Output of a DFT surrogate (not simulated directly).

We ran ML-r2SCAN+rVV10 with HSE06 band edges on Hg vacancy in AlGa2Cu3Hg6S12 in R-3 (in the growth that favours it most) (remark: further charges may be stable) and found that its formation energy (EF = Eg/2) is 0.98 eV.
We ran ML-r2SCAN with HSE06 band edges on an Ag_Al center in rhombohedral LaAlO3 in R-3c (in the growth that favours it most) (remark: further charges may be stable) and found that its formation energy (EF = Eg/2) is 2.73 eV.